These calculated values have been blurred a little, so none is exact.

Approximate HSE06 pairing energy for neutral pair from neutral constituents (isolated defects minus complex) for S on N's site next to interstitial H in wurtzite GaN (P63mc): 1.78 eV.
This section concerns a nearest-neighbor S_P–S_P pair in zinc-blende InP, whose pairing energy for neutral pair from neutral constituents (isolated defects minus complex) in approximate HSE06 is -0.34 eV.
Approximate HSE06 | a nearest-neighbor C_O–Mg_Al pair in sapphire (Al₂O₃) | pairing energy for neutral pair from neutral constituents (isolated defects minus complex) | 3.1 eV
For a nearest-neighbor In_Hf–Si_Hf pair in baddeleyite-type HfO₂, the pairing energy for neutral pair from neutral constituents (isolated defects minus complex) expected from approximate HSE06 is 0.8 eV.
Result for a nearest-neighbor C_N–Zr_Al pair in wurtzite AlN, approximate HSE06 level, pairing energy for neutral pair from neutral constituents (isolated defects minus complex): about 3.00 eV.
The approximate HSE06 result for the pairing energy for neutral pair from neutral constituents (isolated defects minus complex) of Ge on Si's site next to Mg on Si's site in beta-Si3N4 (P63/m) is -0.07 eV.
For a nearest-neighbor N_O–Hᵢ pair in rutile GeO₂, the pairing energy for neutral pair from neutral constituents (isolated defects minus complex) expected from approximate HSE06 is about 3.22 eV.
With exchange and correlation described by approximate HSE06, the pairing energy for neutral pair from neutral constituents (isolated defects minus complex) for a nearest-neighbor Al_La–Si_La pair in hexagonal La₂O₃ (P3̄m1) is -0.5 eV.
The approximate HSE06 result for the pairing energy for neutral pair from neutral constituents (isolated defects minus complex) of a nearest-neighbor Si_Ga–V_Ga pair in zinc-blende GaAs (remark: v_Ga can rearrange into a lower defect) is 1.80 eV.
